{"formula": "a-Mg-Si-Ta-O (cation ratio Mg:Si:Ta = 56:28:16)", "xc": "ML-HSE", "remark": "a learned potential made the glass", "predicted energy gap including band tails [eV]": 5.2}
{"formula": "Cs₂BiSb₂", "sg": "Fmmm, #69", "case": "V_Cs", "xc": "ML-r²SCAN with HSE06 band edges", "remark": "further charges may be stable", "charge-state transition level (0/1+) referenced to the VBM [eV]": 0.1}
{"formula": "ZrTa₁₁Ge₂₄", "sg": "C222, #21", "case": "(101) face", "xc": "ML-r²SCAN", "specific surface energy [J/m^2]": 1.5}
{"formula": "Pb(001) coating on bixbyite-structured Y₂O₃(110)", "xc": "ML-r²SCAN+rVV10 with HSE06 band edges", "n-type barrier height [eV]": 2.4}
{"formula": "amorphous silver-silicon (12 at.% Ag and 88 at.% Si)", "xc": "ML-r²SCAN+rVV10", "remark": "a learned potential made the glass", "elastic modulus (E) [GPa]": 96}
{"formula": "PV2Ge9", "sg": "P4/mmm", "xc": "ML-r²SCAN", "plasma frequency ω_p [eV]": 2.7}
{"formula": "monolayer GaS on Mo(111)", "xc": "ML-r²SCAN+rVV10", "rigid work of separation [J/m^2]": 2.6}
{"formula": "C₂₂H₃₄I₆N₂Pd₂", "sg": "P1̄, #2", "xc": "ML-r²SCAN+rVV10", "G-modulus [GPa]": 4.7}
{"formula": "Fe₃Rh₂NiSe₁₂", "sg": "P2/m, #10", "xc": "ML-r²SCAN", "E_f [eV per atom]": -0.4}
{"formula": "bilayer AlSiSe3", "xc": "ML-r²SCAN+rVV10", "remark": "this method failed a lab check", "reversible work of separation per unit interface area [J/m^2]": 0.25}
{"formula": "amorphous Ta65Al23Hf12 oxide", "xc": "ML-r²SCAN", "remark": "a learned potential made the glass", "static relative permittivity ε_r": 15}
{"formula": "LaAu4In3", "sg": "R-3m", "xc": "ML-r²SCAN", "bulk modulus [GPa]": 83}
{"formula": "amorphous germanium-antimony-tellurium-sulfur (35 at.% Ge, 27 at.% Sb, 29 at.% Te and 9 at.% S)", "xc": "an ML model of a learned potential", "density [g/cm3]": 5.4}
{"formula": "AlP(110) [F4̄3m] on top of As₂O₅(100) [P2₁2₁2₁]", "xc": "ML-r²SCAN+rVV10 with HSE06 band edges", "VBO (film relative to the substrate) [eV]": 2.6}
{"formula": "SrFe3Mg2", "sg": "Cmcm", "xc": "ML-r²SCAN", "G-modulus [GPa]": 27}
{"formula": "(Cl2)AuF6", "sg": "P-1", "xc": "ML-r²SCAN+rVV10", "electron effective mass [m_0]": 6}
{"formula": "Mg₈Ge₃Bi₂", "sg": "Cmmm, #65", "xc": "ML-r²SCAN", "predicted energy gap [eV]": 0.0}
{"formula": "GeAs", "sg": "C2/c", "case": "(221) surface", "xc": "ML-r²SCAN", "E_vac − E_VBM [eV]": 5.3}
{"formula": "CaCuO₂", "sg": "Cmcm, #63", "case": "calcium vacancy (V_Ca) diffusion, ion charge: 2, path: the easiest", "xc": "ML-r²SCAN on a learned potential's paths", "migration energy [eV]": 1.2}
{"formula": "a-Si₃₀.₃B₇.₁O₄₅N₁₇.₅", "xc": "ML-r²SCAN+rVV10", "remark": "a learned potential made the glass", "density [g/cm3]": 2.4}
{"formula": "C₁₄H₁₃N₃O₈", "sg": "P1̄, #2", "xc": "ML-r²SCAN+rVV10", "predicted energy gap [eV]": 2.4}
{"formula": "Ni(111) on WSi2(110) (molybdenum disilicide structure)", "xc": "ML-r²SCAN+rVV10", "remark": "this method failed a lab check", "interfacial cleavage energy [J/m^2]": 4.6}
{"formula": "monolayer WS₂ supported on NbC(100)", "xc": "ML-r²SCAN+rVV10", "rigid work of separation [J/m^2]": 0.6}
{"formula": "RbTlSe₄", "sg": "Cm, #8", "xc": "ML-r²SCAN+rVV10", "predicted energy gap [eV]": 0.8}